Machine-learning estimates, not calculations

Crystal	Symmetry	System	Functional	Result
IGZO	P2/m, no. 10	K-vacancy pair (K(i)–V(In)), long-range-ordered alloy	ML-HSE06	E_b ((V(In)–K(i))′′ from V(In)′′′ + K(i)^•, positive means attraction) 2.58 eV
diamond cubic Si	Fd-3m	interstitial Co next to interstitial Cu	ML-predicted HSE06	E_b (neutral pair from neutral constituents, positive means attraction) 0.64 eV
rock-salt magnesium oxide	-	vacancy-Te pair (V(Mg)–Te(O))	ML-HSE06	E_b ((Te(O)–V(Mg))^× from Te(O)^•• + V(Mg)′′, positive means attraction) 4.2 eV
low quartz (silica)	-	K-P pair (K(i)–P(Si))	ML-estimated HSE06	E_b ((P(Si)–K(i))^× from P(Si)′ + K(i)^•, positive means attraction) 2.17 eV
monoclinic HfO2	P21/c	Be on Hf's site next to interstitial Cu	ML-estimated HSE06	E_b ((Be(Hf)–Cu(i))^•• from Be(Hf)^× + Cu(i)^••, positive means attraction) 1.61 eV
ZB gallium arsenide	-	La-Ga pair (La(Ga)–Ga(As))	ML-estimated HSE06	E_b (neutral pair from neutral constituents, positive means attraction) 0.45 eV
zinc-blende CdTe	F-43m	Na on Cd's site next to Ni on Cd's site	ML-HSE06	E_b ((Na(Cd)–Ni(Cd))′ from Na(Cd)′ + Ni(Cd)^×, positive means attraction) 0.09 eV
4H-silicon carbide	-	Be-F pair (Be(i)–F(C))	surrogate HSE06	E_b (neutral pair from neutral constituents, positive means attraction) 2.18 eV
zinc-blende gallium antimonide	-	F-Cu pair (F(i)–Cu(Ga))	surrogate HSE06	E_b ((Cu(Ga)–F(i))^× from Cu(Ga)′ + F(i)^•, positive means attraction) 0.42 eV
beta-silicon nitride	-	Te-B pair (Te(N)–B(Si))	surrogate HSE06	E_b ((B(Si)–Te(N))′′ from B(Si)′ + Te(N)′, positive means attraction) 0.59 eV
wurtzite gallium nitride	-	Ca-Br pair (Ca(Ga)–Br(N))	estimated HSE06	E_b (E_F at midgap, positive means attraction) 1.2 eV
rhombohedral lanthanum aluminate	R-3c, no. 167	Ta-Ag pair (Ta(La)–Ag(Al))	surrogate HSE06	E_b ((Ag(Al)–Ta(La))^••• from Ag(Al)^• + Ta(La)^••, positive means attraction) 0.27 eV
α-alumina	-	Y-Sn pair (Y(Al)–Sn(Al))	ML-predicted HSE06	E_b ((Sn(Al)–Y(Al))′′ from Sn(Al)′ + Y(Al)^× + e⁻, positive means attraction) 0.37 eV
2H-tungsten disulfide	-	Ti-Al pair (Ti(W)–Al(W))	ML-predicted HSE06	E_b ((Al(W)–Ti(W))′ from Al(W)′ + Ti(W)^×, positive means attraction) 0.14 eV
alpha-tin monoxide	-	Y-Ge pair (Y(Sn)–Ge(Sn))	surrogate HSE06	E_b (E_F at midgap, positive means attraction) 0.09 eV
β-Ga2O3	C2/m	Ag on Ga's site next to W on Ga's site	ML-HSE06	E_b ((Ag(Ga)–W(Ga))′ from Ag(Ga)′′ + W(Ga)^•, positive means attraction) 0.96 eV
cubic calcium fluoride	-	H-Se pair (H(i)–Se(F))	ML-predicted HSE06	E_b (neutral pair from neutral constituents, positive means attraction) 4.37 eV
2H-molybdenum disulfide	-	Si-N pair (Si(Mo)–N(S))	surrogate HSE06	E_b (neutral pair from neutral constituents, positive means attraction) 0.24 eV
Cu2O	Pn-3m	F on O's site next to In on Cu's site	ML-HSE06	E_b ((F(O)–In(Cu))^• from F(O)^× + In(Cu)^•, positive means attraction) 0.43 eV
wurtzite aluminum nitride	P63mc, no. 186	La-Ga pair (La(Al)–Ga(Al))	surrogate HSE06	E_b (neutral pair from neutral constituents, positive means attraction) 0.02 eV
monoclinic zirconia	-	W-Re pair (W(Zr)–Re(Zr))	ML-HSE06	E_b ((Re(Zr)–W(Zr))^•••• from Re(Zr)^•• + W(Zr)^••, positive means attraction) -0.49 eV
HfSiO4	I41/amd	La on Hf's site next to Zn on Hf's site	ML-predicted HSE06	E_b ((La(Hf)–Zn(Hf))^× from La(Hf)^× + Zn(Hf)^×, positive means attraction) 0.86 eV
zinc-blende indium phosphide	F-43m, no. 216	Fe-Ga pair (Fe(i)–Ga(P))	surrogate HSE06	E_b (neutral pair from neutral constituents, positive means attraction) 1.33 eV
cubic indium oxide	-	Sc-Ga pair (Sc(In)–Ga(In))	estimated HSE06	E_b (E_F at midgap, positive means attraction) -0.01 eV